Estimates from a network trained on simulations for real and hypothetical materials (not first-principles results).

monoclinic La2Hf2SiO9 in C2/m, no. 12 was studied in ML-r²SCAN, where its electronic permittivity equals 3.9. K8Rb3V2O6F9 in I4/mmm was studied in ML-r²SCAN, where its electronic permittivity by r2SCAN equals 2.3. Within ML-r2SCAN and r2SCAN+rVV10, tetragonal potassium beryllium tin selenide K2BeSnSe4 in I-42m, no. 121 is found to have an electronic permittivity of 5.2. triclinic MgSiAu2Se2O9 in P-1, no. 2 was studied in ML-HSE, where its electronic permittivity equals 3.4. C4H7AsO2S2 in Fdd2 was studied in ML-r2SCAN and r2SCAN+rVV10, where its electronic permittivity equals 3.2. Within ML-r²SCAN, monoclinic HfZr3H8N8 in Pm, no. 6 is found to have an electronic permittivity of 5.2. Within ML-r²SCAN, HgWO4 in P21/c is found to have an electronic permittivity by r2SCAN of 5.2. triclinic KLiLaSbO5 in P-1, no. 2 was studied in ML-r²SCAN, where its electronic permittivity equals 3.4.